# Estimates from a network trained on simulations for known or invented materials

ML-DFT (r2SCAN) run on Tm₂RuAl₃ (R-3m, No. 166) finished: heat of formation = -0.66 eV per atom
ML-r2SCAN+U+rVV10 run on CdB₄O₄·4H₂O (C2/c, No. 15) finished: incompressibility = 38.7 GPa
ML-hybrid DFT (HSE06) run on Cs₂NbPW₂N₈ (P3, No. 143), (10-11)-oriented surface, from the bulk band edges finished: IP = 5.09 eV
ML-hybrid DFT (HSE06) run on CsK₂Sn₂Br₇ (Imm2, No. 44), (010)-oriented surface, from the bulk band edges finished: IP = 4.90 eV
ML-DFT (r2SCAN) run on KZn4(BO3)3 (P2/c) (remark: without LO-TO splitting) finished: ω_max(Γ) = 1407 cm⁻¹
ML-hybrid DFT (HSE06) run on Fr3KCl4 (Cmmm) finished: predicted bandgap = 5.62 eV
ML-r2SCAN+rVV10 run on La(111) on ZrSi2(111) (C49 structure) (remark: this method failed a lab check) finished: work of separation (WoS) = 2.60 J/m^2
ML-r2SCAN+rVV10 run on film of KBr(100) on SnO₂(101) (remark: this method failed a lab check) finished: work of interfacial separation = 0.55 J/m^2
ML-DFT (r2SCAN) run on Er₂CdGe₂ (P4/mbm, No. 127) finished: shear modulus μ = 55 GPa
ML-r2SCAN+U run on MnFeAg₂P₄O₁₆ (Immm, No. 71) finished: electron band mass = 3.0 mₑ
ML-DFT (r2SCAN) run on Mo₃Nb (Pm-3n, No. 223), (221)-oriented surface finished: work function Φ = 4.00 eV
ML-DFT (r2SCAN) run on Ta3Te4Se2 (C2/m) finished: room-temperature resistivity = 156 uOhm cm
ML-r2SCAN with HSE06 band edges run on ErMoO₄Cl (C2/m, No. 12), point defect Mg_Er (remark: further charges may be stable; 4f levels left out) finished: acceptor level (-/0) above Ev = 1.14 eV
ML-DFT (r2SCAN) run on Y (I41/amd), dilute Te solute finished: impurity solution energy relative to its pure element = -2.34 eV
ML-r2SCAN+rVV10 run on C₆H₁₅NO₄ (C2, No. 5) finished: effective mass of a hole (m*h) = 7.6 mₑ
ML-RPBE run on ScFeRu (Imma, No. 74), (011)-oriented surface finished: RPBE ΔE_ads(*C) = 1.30 eV